At the ML-r2SCAN level, NaInMo2O8 (P2/c) shows a mean longitudinal polar phonon of 62.5 meV. At the ML-r2SCAN level, Ni3PdRu3Rh (Cmmm) shows a spin polarisation at Fermi level of -6 %. According to ML-r2SCAN+rVV10, the rubidium magnesium molybdenum nitride RbMgMoN3 (#15) has a volume of 16.1 Å³ per atom. According to ML-r2SCAN, BeSi2As2 (#119) (300 K) has a frequency below which heat is carried (90%) of 149 cm-1. According to ML-r2SCAN, intermetallic GdRh (#187) has a size of the spin polarisation at Fermi level of 14.9 %. According to ML-r2SCAN, Nd5In3Sn2Sb5 (P-62m) has a longitudinal sound speed of 3.59 km/s. At the ML-r2SCAN level, the lithium scandium indium sulfide Li4Sc3InS8 (#166) shows a distance to the next valence band of 0.002 eV. At the ML-r2SCAN level, a neutral O-site vacancy (V_O) in samarium hafnium oxide Sm2Hf2O7 (#227) (remark: 4f moments left out) shows a change of the net moment by a vacancy of 0.003 μB.